Surrogate-model predictions (not first-principles results):

When Li vacancy in Li4O(O2) [C2/m] (in the growth that favours it most) is calculated with ML-r2SCAN with HSE06 band edges (remark: further charges may be stable), the formation energy with Fermi level in mid gap is -0.35 eV.
When bilayer MgBr2O4 is calculated with ML-r2SCAN+rVV10 (remark: this method failed a lab check), the work of separation is 0.379 J/m².
When monoclinic SrMgHf2S6 [C2/m] is calculated with ML-HSE06+D3, the predicted band gap is 2.67 eV.
When orthorhombic Ni3Au13 [Amm2] is calculated with ML-r²SCAN, the formation energy is 0.08 eV/atom.
We ran ML-r²SCAN on rhombohedral SrScIn2P [R3m] and found that its plasma frequency is 2.62 eV.
When KRh2O6 [Fd-3m] is calculated with ML-r²SCAN, the shear modulus is 46.0 GPa.
When MgCl2 (0001) deposited on Ba2PbO4 (001) is calculated with ML-r2SCAN+rVV10 (remark: this method failed a lab check), the work of separation is 0.23 J/m².
We ran ML-r²SCAN on amorphous Zn60Fe21Ge19 oxide (remark: a learned potential made the glass) and found that its static dielectric constant is 12.2.